{"compound": "Mg2CO4", "space_group": "Pnma, #62", "system": "neutral O vacancy defect", "method": "ML-HSE06 hybrid DFT", "total magnetic moment change ΔM upon vacancy formation [μ_B]": 0.000}
{"compound": "CrHf15O6N18", "space_group": "R3, #146", "system": "neutral N vacancy defect", "method": "ML-r2SCAN meta-GGA", "total magnetic moment change ΔM upon vacancy formation [μ_B]": 1.741}
{"compound": "As2S3", "space_group": "C2/m", "system": "neutral S vacancy", "method": "ML-HSE06 hybrid DFT", "total magnetic moment change ΔM upon vacancy formation [μ_B]": -0.003}
{"compound": "Na2AgTaSe4", "space_group": "Fddd, #70", "system": "neutral Ag vacancy defect", "method": "ML-r2SCAN meta-GGA", "total magnetic moment change ΔM upon vacancy formation [μ_B]": 0.004}
{"compound": "RuRh2", "space_group": "I4_1/amd, #141", "system": "neutral Ru vacancy defect", "method": "ML-r2SCAN meta-GGA", "total magnetic moment change ΔM upon vacancy formation [μ_B]": 0.011}
{"compound": "H3TaO4", "space_group": "I-43m, #217", "system": "neutral O vacancy defect", "method": "ML-r2SCAN meta-GGA", "total magnetic moment change ΔM upon vacancy formation [μ_B]": -0.002}
{"compound": "YGa3", "space_group": "Pm-3m", "system": "neutral Ga vacancy", "method": "ML-r2SCAN meta-GGA", "total magnetic moment change ΔM upon vacancy formation [μ_B]": 0.003}
{"compound": "SmMnSn", "space_group": "P-62m", "system": "neutral Sn vacancy", "method": "ML-r2SCAN meta-GGA", "remark": "4f moments left out", "total magnetic moment change ΔM upon vacancy formation [μ_B]": 0.095}